Machine-learning estimates, not calculations

crystal & theory & remark & work of separation [J/m²] \\
\hline
P63mc MoN(10-10) on P63/mmc Os(0001) & ML-r²SCAN+rVV10 & - & 4.22 \\
R-3m HgIn(10-14) on R-3m Sb(0001) & ML-r²SCAN+rVV10 & - & 0.61 \\
P63/mmc Sr(10-10) on P4/mmm SrNb4O6(001) & ML-r²SCAN+rVV10 & - & 1.9 \\
CuS(0001) on trigonal La$_{2}$O$_{3}$(0001) & ML-r²SCAN+rVV10 & this method failed a lab check: work of separation & 0.95 \\
β-W(110) on Ni$_{2}$Si(100) & ML-r²SCAN+rVV10 & - & 4.96 \\
Fe(110) on YAlO3(100) (orthorhombic perovskite structure) & ML-r²SCAN+rVV10 & this method failed a lab check: a work of adhesion's change between two substrates & 1.75 \\
P63/mmc Sm(0001) on P6222 TaGe2(0001) & ML-r²SCAN+rVV10 & - & 3.01 \\
Ru(10-10) on PdGe(111) & ML-r²SCAN+rVV10 & - & 4.05 \\